| formula | space group | theory | remark | result |
|---|---|---|---|---|
| Pt3Sn(111) on Co-ended CoSi(111) (FeSi structure) | - | ML-r2SCAN+rVV10 | this method failed a lab check | work of separation 3.2 J/m^2 |
| triclinic C₁₃H₁₁NO | P-1 | ML-r2SCAN+rVV10 | - | electron effective mass m* 5 m0 |